{"formula": "Ca2YAl4Cu3TeO14", "sg": "No. 38", "xc": "ML-HSE06", "estimated band gap [eV]": 1.53}
{"formula": "MgHfN2", "sg": "No. 141", "case": "hydrogen interstitial (H(i))", "xc": "an ML model of the study of a defect (r2SCAN, against HSE06's band edges)", "remark": "further charges may be stable", "defect's formation energy in mid-gap, under the growth that favours it [eV]": 0.94}
{"formula": "crystalline Nb3ScN4 on amorphous HfO2", "xc": "ML-r²SCAN", "remark": "a learned potential made the glass", "unrelaxed work of separation [J/m²]": 2.00}
{"formula": "rhombohedral InF3 (10-14)/orthorhombic TiSi (001) interface", "xc": "ML-r2SCAN+rVV10", "remark": "this method failed a lab check", "work of separation [J/m²]": 1.96}
{"formula": "CsCuGeS4", "sg": "P42/mnm", "xc": "ML-r²SCAN", "shear modulus [GPa]": 5.3}
{"formula": "LaSc5As6", "sg": "No. 12", "xc": "ML-r²SCAN", "formation energy [eV/atom]": -1.60}
{"formula": "LaScN2", "sg": "P4/nmm", "case": "Mg on Sc's site", "xc": "ML-HSE06", "remark": "further charges may be stable", "transition level above valence band (0/-1) [eV]": 0.08}
{"formula": "CsFeCr2O8", "sg": "No. 147", "case": "vacancy-mediated cesium self-diffusion, ion charge: 2, path: the easiest", "xc": "ML-HSE06 on a learned potential's paths", "migration barrier [eV]": 1.27}